Surrogate-model predictions

[ML-estimated r2SCAN+rVV10] Cu(001)–monoclinic tungsten trioxide-structured WO₃(1̄01) interface (remark: this method failed a lab check: a work of adhesion's change between two substrates): work of separation = 0.92 J/m²
[ML-estimated r2SCAN+rVV10] orthorhombic Ca₃AsN(100)/cubic GaP(110): work of separation = 0.71 J/m²
[ML-estimated r2SCAN+rVV10] Pm-3m LaPd3(111) on R-3m RbErO2(0001) (remark: this method failed a lab check: work of separation): work of separation = 0.44 J/m²
[ML-estimated r2SCAN+rVV10] tetragonal CaHCl(001)/cubic TiNiSn(100): work of separation = 0.36 J/m²
[ML-estimated r2SCAN+rVV10] La(111)–scheelite-structured HfGeO₄(001) interface (remark: this method failed a lab check: a work of adhesion's change between two substrates): work of separation = 2.97 J/m²
[ML-estimated r2SCAN+rVV10] cubic ScPt(110)/rhombohedral RbHoSe₂(101̄4) (remark: this method failed a lab check: work of separation): work of separation = 1.06 J/m²
[ML-estimated r2SCAN+rVV10] tetragonal TiSb₂(112)/trigonal Er₂O₂Se(0001) (remark: this method failed a lab check: work of separation): work of separation = 0.98 J/m²
[ML-estimated r2SCAN+rVV10] P-3m1 Ni2In3(01-11) on Fddd BaAu2P4(001) (remark: this method failed a lab check: work of separation): work of separation = 1.62 J/m²